At the ML-RPBE level, the Te$_{6}$CdO$_{8}$(111) surface (Fm$\bar{3}$m, No. 225) shows an adsorption energy of CH$_{3}$ calculated with the RPBE functional of 0.69 eV.

At the ML-RPBE level, a (001)-oriented Cu2HgSnTe4 surface (I-42m) shows an energy of hydrogen adsorption with the revised Perdew–Burke–Ernzerhof (RPBE) functional of 1.07 eV.

According to an ML model of the study of adsorption in HSE06 (starting from r²SCAN's structures), the (100) surface of ScAlO$_{3}$ (scandium aluminate) (Pnma, No. 62) has an E$_{ad}$ of H using HSE06 of 0.86 eV.

At the ML-RPBE level, the Li$_{4}$Ta$_{6}$V$_{6}$Ag$_{2}$C$_{9}$(100) surface (C2/m, No. 12) shows an adsorption energy of OH calculated with the RPBE functional of -1.17 eV.